Surrogate-model predictions for materials that may not exist (not simulated directly):

We ran ML-r²SCAN+rVV10 with HSE06 band edges on zinc fluoride (100) with a gold (111) overlayer, lattice match 2 (remark: this method failed a lab check) and found that its barrier height ΦBn is 1.32 eV.
When InGaAs2 (100) [zincblende (110)] with a B13C2 (0001) overlayer is calculated with ML-r²SCAN+rVV10 with HSE06 band edges (remark: this method failed a lab check), the barrier height ΦBn is -0.03 eV.
We ran ML-r²SCAN+rVV10 with HSE06 band edges on Cmcm ZrSi2(021) on P-421m AgYTe2(001) (remark: this method failed a lab check) and found that its barrier height ΦBn is 0.58 eV.
When I4/mmm In(001) on I-42d ZnGeAs2(100) is calculated with ML-r²SCAN+rVV10 with HSE06 band edges (remark: this method failed a lab check), the barrier height ΦBn is 0.68 eV.
When Ag2BaSnS4 (001) with a nickel (100) overlayer is calculated with ML-r²SCAN+rVV10 with HSE06 band edges (remark: this method failed a lab check), the barrier height ΦBn is 0.98 eV.
When P-3m1 PtTe2(0001) on P-3m1 HfS2(0001) is calculated with ML-r²SCAN+rVV10 with HSE06 band edges (remark: this method failed a lab check), the barrier height ΦBn is 0.22 eV.
When Bi2GeTe4 (0001) with a Ni3Sn4 (100) overlayer is calculated with ML-r²SCAN+rVV10 with HSE06 band edges (remark: this method failed a lab check), the barrier height ΦBn is -0.26 eV.
We ran ML-r²SCAN+rVV10 with HSE06 band edges on strontium hafnate (001) with a ZrRu (110) overlayer, lattice match 3 (remark: this method failed a lab check) and found that its barrier height ΦBn is 1.31 eV.
We ran ML-r²SCAN+rVV10 with HSE06 band edges on P4/mmm FePt(001) on P4/nmm AgLaOS(001) (remark: this method failed a lab check) and found that its barrier height ΦBn is 1.19 eV.
We ran ML-r²SCAN+rVV10 with HSE06 band edges on I41md NbP(103) on P21/c HfO2(10-1), fit 3 (remark: this method failed a lab check) and found that its barrier height ΦBn is 2.29 eV.
We ran ML-r²SCAN+rVV10 with HSE06 band edges on Fm-3m Co(100) on C2/m As2Te3(001) (remark: this method failed a lab check) and found that its barrier height ΦBn is 0.13 eV.
When lead chlorofluoride (001) with a silver (100) overlayer is calculated with ML-r²SCAN+rVV10 with HSE06 band edges (remark: this method failed a lab check), the barrier height ΦBn is 0.40 eV.
We ran ML-r²SCAN+rVV10 with HSE06 band edges on ScAlN2 (110) [wurtzite (10-10)] with a gold (110) overlayer (remark: this method failed a lab check) and found that its barrier height ΦBn is 2.61 eV.
When lithium telluride (111) with an AuSn (10-10) overlayer is calculated with ML-r²SCAN+rVV10 with HSE06 band edges (remark: this method failed a lab check), the barrier height ΦBn is 1.75 eV.
We ran ML-r²SCAN+rVV10 with HSE06 band edges on barium zirconate (100) with a LiGa (100) overlayer, lattice match 2 (remark: this method failed a lab check) and found that its barrier height ΦBn is 0.71 eV.
We ran ML-r²SCAN+rVV10 with HSE06 band edges on I4/mmm MoSi2(110) on R-3m GeSb2Te4(0001) (remark: this method failed a lab check) and found that its barrier height ΦBn is -0.10 eV.
We ran ML-r²SCAN+rVV10 with HSE06 band edges on strontium orthotitanate (001) with an YAg (110) overlayer (remark: this method failed a lab check) and found that its barrier height ΦBn is -0.05 eV.
When calcium sulfide (100) with an aluminum (110) overlayer is calculated with ML-r²SCAN+rVV10 with HSE06 band edges (remark: this method failed a lab check), the barrier height ΦBn is 0.77 eV.
When R3m NiS(02-21) on I4/mmm Ba2ZrO4(001) is calculated with ML-r²SCAN+rVV10 with HSE06 band edges (remark: this method failed a lab check), the barrier height ΦBn is 2.67 eV.
When zinc fluoride (100) with a CuAu (001) overlayer is calculated with ML-r²SCAN+rVV10 with HSE06 band edges (remark: this method failed a lab check), the barrier height ΦBn is 1.22 eV.
When lithium antimonide (100) with a TmIn3 (111) overlayer, lattice match 3 is calculated with ML-r²SCAN+rVV10 with HSE06 band edges (remark: this method failed a lab check; 4f levels left out), the barrier height ΦBn is 0.78 eV.
When BeO2H2 (011) with a ruthenium (0001) overlayer is calculated with ML-r²SCAN+rVV10 with HSE06 band edges (remark: this method failed a lab check), the barrier height ΦBn is 2.74 eV.
We ran ML-r²SCAN+rVV10 with HSE06 band edges on neodymium oxyselenide (0001) with an YGe (001) overlayer (remark: this method failed a lab check; 4f levels left out) and found that its barrier height ΦBn is 0.83 eV.
When Si3Ge (112) [diamond structure (110)] with a TaIr3 (100) overlayer is calculated with ML-r²SCAN+rVV10 with HSE06 band edges (remark: this method failed a lab check), the barrier height ΦBn is 0.50 eV.
When Si3Ge (210) [diamond structure (310)] with a tantalum diarsenide (20-1) overlayer is calculated with ML-r²SCAN+rVV10 with HSE06 band edges (remark: this method failed a lab check), the barrier height ΦBn is 0.37 eV.
When zinc telluride (110) with a LiGa (110) overlayer, lattice match 2 is calculated with ML-r²SCAN+rVV10 with HSE06 band edges (remark: this method failed a lab check), the barrier height ΦBn is 0.87 eV.
We ran ML-r²SCAN+rVV10 with HSE06 band edges on SrZn2P2 (0001) with an aluminum (111) overlayer (remark: this method failed a lab check) and found that its barrier height ΦBn is 0.77 eV.
We ran ML-r²SCAN+rVV10 with HSE06 band edges on zirconium disulfide (0001) with a cobalt monogermanide (100) overlayer (remark: this method failed a lab check) and found that its barrier height ΦBn is 0.26 eV.
When germanium selenide (100) with a Ru5Si3 (110) overlayer, lattice match 2 is calculated with ML-r²SCAN+rVV10 with HSE06 band edges (remark: this method failed a lab check), the barrier height ΦBn is 0.55 eV.
When magnesium fluoride (100) with a terbium (0001) overlayer is calculated with ML-r²SCAN+rVV10 with HSE06 band edges (remark: this method failed a lab check; 4f levels left out), the barrier height ΦBn is 1.87 eV.
When ruthenium ditelluride (110) with a PtSn (10-10) overlayer is calculated with ML-r²SCAN+rVV10 with HSE06 band edges (remark: this method failed a lab check), the barrier height ΦBn is -0.25 eV.
We ran ML-r²SCAN+rVV10 with HSE06 band edges on tricalcium tungstate (10-1) with a Pd7Se2 (10-1) overlayer (remark: this method failed a lab check) and found that its barrier height ΦBn is 1.50 eV.